formula & space group & case & functional & remark & transition level above valence band (+1/0) [eV] \\
\hline
Mg$_3$ZnS$_4$ (magnesium zinc sulfide) & P$\bar{4}$3m & antisite Zn on the S sublattice & ML-r²SCAN with HSE06 band edges & further charges may be stable & 2.74 \\
AgLaZnSnSe4 & C2 & Sb on Sn's site & ML-r²SCAN+rVV10 with HSE06 band edges & further charges may be stable & 0.89 \\
AgZnGaTe3 & Cm & Ba on Ag's site & ML-DFT-HSE06 & further charges may be stable & 0.98 \\
CaMg2Bi2 & P-3m1 & V on Ca's site & ML-r²SCAN+rVV10 with HSE06 band edges & further charges may be stable & 0.01 \\